## Pt(001)/W2B(101) (CuAl2 structure) stack
ML-r2SCAN+rVV10 results
remark: this method failed a lab check
work of interfacial separation per unit area: 5.49 J m-2

## La2Au4SeS (Amm2)
ML-r2SCAN+rVV10 results
formation energy: -1.15 eV per atom

## Cd2(SO4)(OH)2 (C2/c), Nb-for-Cd substitution
ML-DD-RSH-CAM results
remark: further charges may be stable
(+1/0) charge transition level above the VBM: 5.59 eV

## Ga6SeO12 (R-3)
ML-DFT (r2SCAN) results
remark: without LO-TO splitting
maximum zone-center phonon frequency (no LO-TO splitting): 785 cm^-1

## (010) CsAu2F7 surface (C2/c)
ML-DFT (r2SCAN) results
VBM depth below vacuum: 8.14 eV

## CoMnF6 (R-3), 300 K
ML-r2SCAN+U results
isotopically pure lattice thermal conductivity: 9.1 W m⁻¹ K⁻¹

## amorphous aluminum gallium oxide (Al0.59Ga0.41O1.5)
ML-r2SCAN+rVV10 results
remark: a learned potential made the glass
mass per unit volume: 4.04 g cm⁻³

## (100) AsPIr surface (Pa-3)
ML-DFT (r2SCAN) results
surface energy σ: 1.30 J m-2